Estimated by a model fitted to DFT

wurtzite AlN (P63mc, no. 186), substitutional Mo impurity at the Al site next to a substitutional S impurity at the N site (Mo(Al)–S(N)) / estimated HSE06 (remark: shallow levels aren't counted) / (0/1-) acceptor level above the valence band 4.94 eV
2H-MoS2 (P63/mmc, no. 194), substitutional Si impurity at the S site next to a substitutional Y impurity at the Mo site (Si(S)–Y(Mo)) / ML-estimated HSE06 / binding energy E_b for neutral defects (positive = bound) 0.83 eV
CuAu-I ordered InGaAs2 (P-4m2, no. 115), substitutional Cl impurity at the As site next to a substitutional Na impurity at the In site (Cl(As)–Na(In)), long-range-ordered alloy / ML-estimated HSE06 / binding energy E_b for neutral defects (positive = bound) 2.87 eV
4H-SiC (P63mc), P on Si's site next to interstitial Na / estimated HSE06 / binding energy E_b for P(Si) (q = +1) + Na(i) (q = +1) + 2 e⁻ -> (P(Si)-Na(i)) (q = 0) (positive = bound) 0.29 eV
cubic CeO2, substitutional Hf impurity at the Ce site next to Cr in an interstitial position (Hf(Ce)–Cr(i)) / surrogate HSE06 (remark: shallow levels aren't counted) / (1+/0) donor level above the valence band 3.05 eV
cubic Y2O3, substitutional Li impurity at the Y site next to F in an interstitial position (Li(Y)–F(i)) / ML-predicted HSE06 (remark: shallow levels aren't counted) / (0/1-) acceptor level below the conduction band 4.52 eV
2H-WSe2 (P63/mmc, no. 194), substitutional Na impurity at the W site next to a W-on-Se antisite defect (Na(W)–W(Se)) / surrogate HSE06 (remark: shallow levels aren't counted) / (0/1-) acceptor level above the valence band 0.39 eV
zinc-blende SiGe, substitutional F impurity at the Ge site next to a substitutional vanadium impurity at the Si site, long-range-ordered alloy / ML-HSE06 (remark: shallow levels aren't counted) / (2+/1+) double donor level above the valence band 0.4 eV
monoclinic ZrO2, substitutional Ta impurity at the Zr site next to a substitutional W impurity at the Zr site (Ta(Zr)–W(Zr)) / estimated HSE06 (remark: shallow levels aren't counted) / (0/1-) acceptor level above the valence band 4.77 eV
h-BN (P63/mmc, no. 194), substitutional Hf impurity at the B site next to a substitutional W impurity at the B site (Hf(B)–W(B)) / estimated HSE06 / binding energy E_b for neutral defects (positive = bound) 1.73 eV
monoclinic HfO2, substitutional Cd impurity at the Hf site next to a substitutional In impurity at the Hf site (Cd(Hf)–In(Hf)) / surrogate HSE06 / binding energy E_b for neutral defects (positive = bound) 0.77 eV
InP (F-43m), H migration by the interstitial mechanism, zinc-blende, charge -1 / ML-r2SCAN / migration barrier 1.1 eV
InGaZnO4 (P2/m), Be on Ga's site next to K on Zn's site, an ordered alloy / surrogate HSE06 / binding energy E_b for Be(Ga) (q = 0) + K(Zn) (q = 0) -> (Be(Ga)-K(Zn)) (q = 0) (positive = bound) 1.24 eV
Ni (Fm-3m, no. 225), vacancy-assisted diffusion of substitutional Pt on Ni sites, fcc / surrogate r2SCAN / migration barrier 1.45 eV
zinc-blende ZnS, substitutional C impurity at the S site next to a substitutional Si impurity at the Zn site (C(S)–Si(Zn)) / ML-HSE06 (remark: shallow levels aren't counted) / (0/2-) transition level above the valence band 3.35 eV
β-Si3N4 (P63/m), Ba on Si's site next to In on Si's site / estimated HSE06 / binding energy E_b for neutral defects (positive = bound) 1.12 eV
BAs (F-43m, no. 216), interstitial Nb diffusion, zinc-blende, +2 charge state / estimated r2SCAN / migration barrier 3 eV
wurtzite ZnO (P63mc, no. 186), substitutional Ga impurity at the Zn site next to vanadium in an interstitial position / ML-estimated HSE06 (remark: shallow levels aren't counted) / (4+/3+) transition level above the valence band 0.8 eV
HfZrO4 (Pc, no. 7), substitutional Mn impurity at the Hf site next to a substitutional Ta impurity at the Hf site (Mn(Hf)–Ta(Hf)), long-range-ordered alloy / ML-predicted HSE06 / binding energy E_b for Mn(Hf) (q = +3) + Ta(Hf) (q = +1) -> (Mn(Hf)-Ta(Hf)) (q = +4) (positive = bound) -0.14 eV
MgO (Fm-3m, no. 225), interstitial P diffusion, rock-salt, +5 charge state / ML-estimated HSE06 / migration barrier 3.44 eV
TiSi2 (Fddd), Mo migration by the vacancy mechanism, C54, on Si's site, paired with a vacancy of Si / estimated r2SCAN / migration barrier 1.54 eV
cuprite Cu2O, substitutional S impurity at the O site next to a Cu vacancy (S(O)–V(Cu)) / surrogate HSE06 / binding energy E_b for S(O) (q = 0) + V(Cu) (q = -1) -> (S(O)-V(Cu)) (q = -1) (positive = bound) 0.52 eV
α-GaN, substitutional Ca impurity at the Ga site next to Mn in an interstitial position (Ca(Ga)–Mn(i)) / ML-estimated HSE06 (remark: shallow levels aren't counted) / (2+/1+) double donor level above the valence band 1.23 eV
2H-WS2 (P63/mmc, no. 194), substitutional Fe impurity at the W site next to a substitutional Ti impurity at the W site (Fe(W)–Ti(W)) / ML-predicted HSE06 (remark: shallow levels aren't counted) / (1-/2-) double acceptor level below the conduction band 0.72 eV